None of the values below was calculated or measured; each is a machine-learned estimate of what the named method would yield. Some random noise has been added.

For a system consisting of germanium containing the Fe_i defect attached to the vacancy-centred C3V cluster, the estimated HSE06 attachment energy (one extra neutral interstitial joining a neutral cluster, positive if bound) is 3.42 eV.
Using estimated HSE06, we find that the binding energy (drop in energy from two distant neutral defects to one neutral pair) for interstitial Ni and a single Cd atom replacing Si in adjacent positions in the silicon lattice is 1.40 eV.
For an overlayer of Cu(001) on MgF2(110) (rutile structure) with H at a dose of 8.8e14 cm^-2 at the buried interface (remark: not checked against measurements), the relaxed separation work at the estimated r2SCAN level of theory is 0.30 J/m².
In estimated r2SCAN+rVV10, the interfacial work of separation associated with an overlayer of Al3Sc(111) on Ta2C(01-11) (anti-CdI2 structure) with Al at 0.17 monolayer coverage at the buried interface (remark: this method has passed no lab check, and failed one on pairs that react) is 2.83 J/m2.
The estimated HSE06 number for the pair binding energy (neutral charge states, negative if unbound) of a single C atom replacing In immediately neighbouring substitutional Ni on the In site in In0.5Ga0.5As, with In and Ga in alternate (001) planes (the real alloy is mostly random) is 0.1 eV.
Using estimated HSE06, we find that the capture energy (drop in energy on adding one neutral interstitial to the neutral cluster) for the PV cluster in silicon with Na at an interstitial site attached is 2.5 eV.
When a single Cr interstitial at the TiNi/SiGe(110) interface (remark: an idealized interface) is treated with estimated r2SCAN, the segregation energy (dopant energy at the best interface site minus that inside the semiconductor) is -2.5 eV.
Next is B on the Si sublattice adjacent to the Ca-on-Si substitution in SiGe, ordered as zinc blende (the real alloy is random), where estimated HSE06 puts the pair binding energy (energy of the isolated neutral defects minus that of the neutral pair) at 0.6 eV.
Going by estimated HSE06, the pair binding strength (energy by which the neutral pair lies below its separate neutral constituents) for a single Pt interstitial adjacent to the Mn interstitial in Ge should be 1.50 eV.
We consider S on the Si sublattice at the interface of Si(111) with an overlayer of PtGa2 (remark: an idealized interface), for which the estimated r2SCAN segregation energy (energy change on moving the dopant from inside the semiconductor to its most stable interface site) is about -2.0 eV.
Going by estimated HSE06, the pair dissociation energy (energy needed to split the neutral pair into isolated neutral defects) for substitutional O on the Ge site paired with a substitutional Mo atom at nearest-neighbour distance in Ge (Fd-3m) should be about 2.60 eV.
Applied to a vacancy decorated with three N and one P on adjacent substitutional sites in germanium, estimated HSE06 gives the total neutral-cluster binding energy as 6.96 eV.
